Task: estimate the ML-r2SCAN with HSE06 band edges result for the VPt/β-Ga2O3(100) interface (remark: this method failed a lab check).
Answer: electron barrier 0.43 eV